According to ML-DFT-r2SCAN, RuRh4Ga5 [P4/mmm] has an ωp of 4.48 eV.
According to ML-r2SCAN+rVV10, Ni2RhAs4 [Cmcm] has an ωp of 3.66 eV.
At the ML-DFT-r2SCAN level, Ba3GaAlZn2 [Imm2] shows an ωp of 2.34 eV.
At the ML-DFT-r2SCAN level, Sm2Y2Co2Si6C [R32] shows an ωp of 2.70 eV.
According to ML-DFT-r2SCAN, MgCo8Ni2 [P1] has an ωp of 5.13 eV.
At the ML-DFT-r2SCAN level, CaPdRhSn [Cmc21] shows an ωp of 4.16 eV.
According to ML-DFT-r2SCAN, BaSr2Ca4 [P3m1] has an ωp of 1.46 eV.
At the ML-DFT-r2SCAN level, La6Hf3Pd2 [I4/mmm] shows an ωp of 2.73 eV.
At the ML-DFT-r2SCAN level, Cu14Ni2Ag7IrPt8 [Pmmm] shows an ωp of 4.79 eV.
According to ML-DFT-r2SCAN, V2Mo2Al [C2/m] has an ωp of 3.03 eV.
At the ML-DFT-r2SCAN level, La6GeB4 [Cmcm] shows an ωp of 2.09 eV.
According to ML-DFT-r2SCAN, Sc6GaSe3S2 [C2/m] has an ωp of 3.62 eV.